Compound, Method, Remark, Unrelaxed work of separation [J m-2]
La3Ta on top of a-SiO2, ML-r²SCAN, a learned potential made the glass, 2.82
Ba3Be on top of a-HfO2, ML-r²SCAN, a learned potential made the glass, 2.55
"crystalline Pt3Mo on top of a-HfO2, with 4.5 interfacial O atoms per nm²", ML-r²SCAN, a learned potential made the glass, 2.72
Mo3Ga on top of a-SiO2, ML-r²SCAN, a learned potential made the glass, 0.64
CaIn on top of a-HfO2, ML-r²SCAN, a learned potential made the glass, 2.50
SbV on top of a-Al2O3, ML-r²SCAN, a learned potential made the glass, 0.28
IrTa on top of a-HfSiO4, ML-r²SCAN, a learned potential made the glass, 2.08
PbCd on amorphous ZrO2, ML-r²SCAN, a learned potential made the glass, 0.34